Formula  Method  Remark  Static relative permittivity ε<sub>r</sub>
amorphous Si7Te53Sb40  ML-r²SCAN  a learned potential made the glass  35.2
amorphous Si71Ni16Ba13 oxynitride with 32% N  ML-r²SCAN  a learned potential made the glass  8.0
glassy B<sub>2</sub>O<sub>3</sub>-P<sub>2</sub>O<sub>5</sub> (molar ratio 80:20)  ML-r²SCAN  a learned potential made the glass  3.93
glassy S<sub>86</sub>Nb<sub>8</sub>Te<sub>6</sub>  ML-r²SCAN  a learned potential made the glass  7.27
glassy Te<sub>62</sub>S<sub>31</sub>Ge<sub>7</sub>  ML-r²SCAN  a learned potential made the glass  25.5
glassy ZrO<sub>2</sub>-HfO<sub>2</sub>-SiO<sub>2</sub> (30 mol% HfO<sub>2</sub> and 9 mol% SiO<sub>2</sub>, balance ZrO<sub>2</sub>)  ML-r²SCAN  a learned potential made the glass  20.3
glassy Nb<sub>2</sub>O<sub>5</sub>-Al<sub>2</sub>O<sub>3</sub>-TeO<sub>2</sub> (molar ratio 65.7:19.4:14.8)  ML-r²SCAN  a learned potential made the glass  18.5
amorphous Be63H15Al22 at 2.037 g/cm³  ML-r²SCAN  a learned potential made the glass  13.3
glassy Fe<sub>71</sub>W<sub>21</sub>H<sub>8</sub> (2.418 g/cm3)  ML-r²SCAN  a learned potential made the glass  15.0
glassy SiO<sub>2</sub>-TiO<sub>2</sub>-Li<sub>2</sub>O (molar ratio 63.3:34.7:2)  ML-r²SCAN  a learned potential made the glass  7.14
glassy H<sub>50</sub>B<sub>24</sub>N<sub>22</sub>Nb<sub>4</sub> (1.897 g/cm3)  ML-r²SCAN  a learned potential made the glass  6.27
glassy ZrO<sub>2</sub>-La<sub>2</sub>O<sub>3</sub>-Nb<sub>2</sub>O<sub>5</sub> (molar ratio 51.9:25.2:23)  ML-r²SCAN  a learned potential made the glass  23.6